Machine-learning estimates, not calculations

Compound  Functional  Remark  Interfacial work of separation [J/m²]
face-centered cubic Pb(100) on top of rhombohedral NiS(02-21)  ML-predicted r2SCAN+rVV10  -  1.07
Cu3Au-type VIr3(100) on top of rhombohedral KNdS2(10-14)  ML-predicted r2SCAN+rVV10  this method failed a lab check: work of separation  1.81
cubic Laves phase LuIr2(111) on top of rhombohedral Te4O9(0001)  ML-predicted r2SCAN+rVV10  this method failed a lab check: work of separation  3.48
face-centered cubic Ni(100) on top of rhombohedral LaCuO2(01-12)  ML-predicted r2SCAN+rVV10  this method failed a lab check: work of separation  1.61
Im-3m Fe(111) on P63/mmc Zr2N2S(0001)  ML-predicted r2SCAN+rVV10  this method failed a lab check: work of separation  2.41
orthorhombic TiSi(001) on top of rhombohedral Sr2NI(10-14)  ML-predicted r2SCAN+rVV10  this method failed a lab check: work of separation  0.93
CsCl-type ErMg(111) on top of cubic SrF2(111)  ML-predicted r2SCAN+rVV10  this method failed a lab check: work of separation  0.75
MAX-phase Zr2InN(0001) on top of cubic YPt3(111)  ML-predicted r2SCAN+rVV10  -  4.34
tetragonal FeNi(101) on top of cubic Mo3Ge(100)  ML-predicted r2SCAN+rVV10  -  4.14
cubic V3Ge(100) on top of orthorhombic Ag3Sn(001)  ML-predicted r2SCAN+rVV10  -  2.49
P4/mmm TaRu(110) on Cmce CoGe2(110)  ML-predicted r2SCAN+rVV10  -  4.25
NiAs-type RhTe(10-11) on top of orthorhombic NiGe(101)  ML-predicted r2SCAN+rVV10  -  2.37
tetragonal Pd4Se(100) on top of monoclinic Pt3Si(10-1)  ML-predicted r2SCAN+rVV10  -  3.28
Co(0001) coating on Ni2Si(100) (Co2Si structure)  ML-predicted r2SCAN+rVV10  this method has passed no lab check, and failed one on pairs that react  3.65
AgMg(110) on KCl(001) (rock salt structure)  ML-predicted r2SCAN+rVV10  this method failed a lab check: a work of adhesion's change between two substrates  0.34
cubic PbS(111) on top of orthorhombic Y3TaO7(110)  ML-predicted r2SCAN+rVV10  -  0.57